ML-r²SCAN predicts that the Mn-Ni-Pd compound Mn₂Ni₉Pd (space group P4/mmm, no. 123) has an elastic constant (C12) of 156 GPa. ML-r²SCAN+rVV10 predicts that InScSb2 (space group I-42d) has an elastic constant (C12) of 43 GPa. ML-r²SCAN+rVV10 and r²SCAN gives the Hf-Rh-Bi compound HfRhBi (space group F4̄3m, no. 216) an elastic constant (C12) of 103 GPa. ML-r²SCAN predicts that Pd7Al3 (space group C2/m) has an elastic constant (C12) of 143 GPa. ML-r²SCAN gives Y₆HfSb₃P₅Pd₆ (space group P6̄m2, no. 187) an elastic constant (C12) of 88 GPa. ML-r²SCAN predicts that the Sc-Ta-Sn compound ScTa₂Sn₂ (space group Cmcm, no. 63) has an elastic constant (C12) of 92 GPa. ML-r²SCAN predicts that RuOs₂O₆ (ruthenium osmium oxide) (space group Pbcn, no. 60) has an elastic constant (C12) of 208 GPa. ML-r²SCAN predicts that WSn₂Se (tungsten tin selenide) (space group C2/m, no. 12) has an elastic constant (C12) of 36 GPa. ML-r²SCAN gives ordered Sn₀.₈Si₀.₂ (space group P3̄, no. 147) an elastic constant (C12) of 27 GPa. ML-r²SCAN predicts that LaLuMgIn (space group F-43m) has an elastic constant (C12) of 42 GPa. ML-r²SCAN gives the Ti-Nb-V compound Ti₄NbV₃ (space group I4/mcm, no. 140) an elastic constant (C12) of 87 GPa. ML-r²SCAN predicts that SrLuGa₆CuS₁₂ (space group Cmcm, no. 63) has an elastic constant (C12) of 28 GPa. ML-r²SCAN predicts that Hf₅PtN₃ (hafnium platinum nitride) (space group P6₃/mcm, no. 193) has an elastic constant (C12) of 152 GPa. ML-r²SCAN predicts that the Hf-Zr-Rh compound HfZr₆Rh₂ (space group C2/m, no. 12) has an elastic constant (C12) of 90 GPa. ML-r²SCAN gives LaWFeB₂ (lanthanum tungsten iron boride) (space group I4̄m2, no. 119) an elastic constant (C12) of 110 GPa. ML-r²SCAN gives Y₅C₄N (space group R3̄m, no. 166) an elastic constant (C12) of 71 GPa.